pretty sure the ML-estimated static dielectric constant of Pb0.62Sn0.38Se is 257
pretty sure the ML-estimated lattice constant a of P4332 BPd3Pt2 is 0.576 nm
pretty sure the ML-estimated fundamental gap of GaMo4O8 is 0.82 eV
pretty sure the ML-estimated linear coefficient of thermal expansion of SiNi2S4 is 12.4 10⁻⁶/K
pretty sure the ML-estimated fundamental gap of SnMgSb2 is 0.53 eV
pretty sure the ML-estimated melting temperature of Sn2As2O7 is 979 K
pretty sure the ML-estimated melting temperature of TaCaS3 is 1550 K
pretty sure the ML-estimated Debye temperature Θ_D of AlB2Ni5Sc2 is 420 kelvin
pretty sure the ML-estimated fundamental gap of MoNa4Se5 is 1.82 eV
pretty sure the ML-estimated Young's modulus E of Mn3SnN0.684C0.076 is 115 gigapascals
pretty sure the ML-estimated Young's modulus E of Zr0.79Nb0.21Ge (Fm-3m, no. 225) is 243 gigapascals
pretty sure the ML-estimated volume per atom of Ge5O10N2 (P-1, no. 2) is 13.30 Å³